ML-r2SCAN+rVV10 predicts that amorphous Zr60Si40 oxynitride with 50% N (remark: a learned potential made the glass) has a Young's modulus of 146 GPa. ML-DFT-r2SCAN predicts that amorphous Mo59Zr33Ni8 (at.%) (remark: a learned potential made the glass; the modulus is about 15% above a fully relaxed glass's) has a Young's modulus of 109 GPa.